| Compound | Symmetry | Method | ΔE$_{f}$ [eV per atom] |
|---|---|---|---|
| Rb$_{2}$Li$_{2}$YFeH$_{10}$ | P1 | ML-r²SCAN | -0.3 |
| BaSc$_{4}$Os$_{2}$SnSi | P4/nmm | ML-r²SCAN | -0.7 |